# Estimates from a network trained on simulations for materials that may not exist (not calculations)

ML-r²SCAN gives tetragonal strontium chromium nitride SrCrN₂ in P4/nmm a spectral reflectance R(λ) at 450 nm of 26.5 %.
ML-r²SCAN gives tetragonal intermetallic Sr₂Pd₄Zn₃Al in P-4m2 a spectral reflectance R(λ) at 450 nm of 55.0 %.